Surrogate-model predictions

R$\bar{3}$m Bi$_{2}$Te$_{3}$(0001) with a P6/mmm NdGa$_{2}$(0001) overlayer
functional: estimated r²SCAN+rVV10
remark: this method failed a lab check: work of separation
work of separation (WoS): 1.8 J/m2

R$\bar{3}$m KErS$_{2}$(10$\bar{1}$4) with a P6/mmm MgB$_{2}$(10$\bar{1}$1) overlayer
functional: estimated r²SCAN+rVV10
remark: this method failed a lab check: work of separation
work of separation (WoS): 0.9 J/m2

R-3m SrUO4(01-12) on R-3m TlBiTe2(0001)
functional: estimated r²SCAN+rVV10
work of separation (WoS): 0.3 J/m2

P6$_{3}$/m Nb$_{3}$Se$_{4}$(10$\bar{1}$0) with an I4/mcm Ta$_{5}$Si$_{3}$(110) overlayer
functional: estimated r²SCAN+rVV10
work of separation (WoS): 2.2 J/m2

P6$_{3}$mc CdSe(10$\bar{1}$0) with an I4$_{1}$/amd Sn(100) overlayer
functional: estimated r²SCAN+rVV10
remark: this method failed a lab check: work of separation
work of separation (WoS): 0.5 J/m2

P$\bar{6}$2m Pd$_{2}$Si(0001) with a Fm$\bar{3}$m CoSi$_{2}$(111) overlayer
functional: estimated r²SCAN+rVV10
work of separation (WoS): 3 J/m2

Pa$\bar{3}$ PtAs$_{2}$(100) with an Immm V$_{3}$B$_{4}$(001) overlayer
functional: estimated r²SCAN+rVV10
remark: this method failed a lab check: work of separation
work of separation (WoS): 3.3 J/m2

Zn(0001) in contact with berlinite-type GaPO$_{4}$(01$\bar{1}$2)
functional: estimated r²SCAN+rVV10
remark: this method failed a lab check: a work of adhesion's change between two substrates
interfacial cleavage energy: 0.5 J/m2